Values estimated by a neural network for real and hypothetical materials (not simulated directly):

NiPdTa2O7 (space group C2/c) / ML-r²SCAN (remark: without LO-TO splitting) / highest optical phonon frequency at Γ 854 cm^-1
Mg<sub>4</sub>Rh<sub>3</sub> (space group I4/mmm) / ML-r²SCAN / predicted electronic band gap 0.0 eV